Surrogate-model predictions

Formula, Theory, Remark, Result
F-43m ZnS(110) on Fm-3m PbTe(110), ML-estimated r2SCAN+rVV10, -, ideal work of separation (W_sep) 0.4 J m-2
Pm-3n Nb3Au(100) on Fm-3m Al(111), ML-estimated r2SCAN+rVV10, -, ideal work of separation (W_sep) 3.4 J m-2
trichromium silicide (100)/Pd13Te3(100) interface, ML-estimated r2SCAN+rVV10, -, ideal work of separation (W_sep) 4.3 J m-2
V6C5(0001)/cesium(111) interface, ML-estimated r2SCAN+rVV10, -, ideal work of separation (W_sep) 1 J m-2
osmium(10-11)/SrHg(111) interface, ML-estimated r2SCAN+rVV10, -, ideal work of separation (W_sep) 2.8 J m-2
TmMg(100)/SrGd2O4(001) interface, ML-estimated r2SCAN+rVV10, this method failed a lab check: work of separation, ideal work of separation (W_sep) 1.8 J m-2
sodium selenide (110)/Si3Ge(112) [diamond structure (110)] interface, ML-estimated r2SCAN+rVV10, -, ideal work of separation (W_sep) 0.8 J m-2
titanium(0001)/vanadium monoboride (111) interface, ML-estimated r2SCAN+rVV10, -, ideal work of separation (W_sep) 5.3 J m-2
niobium(100)/neodymium orthoborate (101) interface, ML-estimated r2SCAN+rVV10, this method failed a lab check: work of separation, ideal work of separation (W_sep) 1.3 J m-2
Pm-3m HfIr3(100) on P-6m2 MoP(10-10), ML-estimated r2SCAN+rVV10, -, ideal work of separation (W_sep) 4.9 J m-2
Fm-3m NdSb(100) on P-3m1 BaMg2As2(10-11), ML-estimated r2SCAN+rVV10, this method failed a lab check: work of separation, ideal work of separation (W_sep) 0.8 J m-2
palladium ditelluride (0001)/CuAu(001) interface, ML-estimated r2SCAN+rVV10, -, ideal work of separation (W_sep) 2 J m-2
rutile-structured iridium oxide (100) covered by bismuth(0001), ML-estimated r2SCAN+rVV10, "this method has passed no lab check, and failed one on pairs that react", separation work 1.3 J m-2
LaCu2(0001)/calcium fluoride (111) interface, ML-estimated r2SCAN+rVV10, this method failed a lab check: work of separation, ideal work of separation (W_sep) 0.5 J m-2
terbium arsenide (100)/barium molybdate (001) interface, ML-estimated r2SCAN+rVV10, this method failed a lab check: work of separation, ideal work of separation (W_sep) 0.9 J m-2
ruthenium dioxide (110)/SrTl(100) interface, ML-estimated r2SCAN+rVV10, -, ideal work of separation (W_sep) 3.1 J m-2
tetragonal molybdenum dioxide (100)/TbZn(110) interface, ML-estimated r2SCAN+rVV10, -, ideal work of separation (W_sep) 3.2 J m-2
lanthanum hexaboride (111)/lithium niobite (0001) interface, ML-estimated r2SCAN+rVV10, this method failed a lab check: work of separation, ideal work of separation (W_sep) 1 J m-2
vanadium monoboride (010)/Co2MnGa(110) interface, ML-estimated r2SCAN+rVV10, -, ideal work of separation (W_sep) 5 J m-2
TaIr3(100)/copper(I) sulfide (101) interface, ML-estimated r2SCAN+rVV10, this method failed a lab check: work of separation, ideal work of separation (W_sep) 3.3 J m-2
fcc cobalt(110)/aluminum(110) interface, ML-estimated r2SCAN+rVV10, -, ideal work of separation (W_sep) 4.1 J m-2
CuAl2-structured ditungsten boride (101) covered by molybdenum(110), ML-estimated r2SCAN+rVV10, "this method has passed no lab check, and failed one on pairs that react", separation work 5.5 J m-2
Nb5Se4(100)/FeCo(110) interface, ML-estimated r2SCAN+rVV10, -, ideal work of separation (W_sep) 1.8 J m-2
AuSn(10-11)/bcc tungsten(100) interface, ML-estimated r2SCAN+rVV10, -, ideal work of separation (W_sep) 3.7 J m-2
SrPd5(10-10)/holmium monosulfide (100) interface, ML-estimated r2SCAN+rVV10, -, ideal work of separation (W_sep) 2.4 J m-2
actinium(110)/δ-NbN(100) interface, ML-estimated r2SCAN+rVV10, -, ideal work of separation (W_sep) 1.5 J m-2
chromium sulfide bromide (001)/aluminum phosphate (0001) interface, ML-estimated r2SCAN+rVV10, -, ideal work of separation (W_sep) 0.2 J m-2
tantalum diboride (10-11)/copper aluminum diselenide (101) interface, ML-estimated r2SCAN+rVV10, this method failed a lab check: work of separation, ideal work of separation (W_sep) 1 J m-2
Pa-3 PdAs2(110) on P6/mmm LaGa2(10-11), ML-estimated r2SCAN+rVV10, -, ideal work of separation (W_sep) 2 J m-2
P63/mmc Ti2AlN(0001) on P63mc CdSe(0001)B, ML-estimated r2SCAN+rVV10, this method failed a lab check: work of separation, ideal work of separation (W_sep) 3.2 J m-2
lanthanum fluorosulfide (001)/zinc gallate (100) interface, ML-estimated r2SCAN+rVV10, -, ideal work of separation (W_sep) 2 J m-2
Zr2InN(0001)/AlGaN2(100) [wurtzite (11-20)] interface, ML-estimated r2SCAN+rVV10, this method failed a lab check: work of separation, ideal work of separation (W_sep) 3.5 J m-2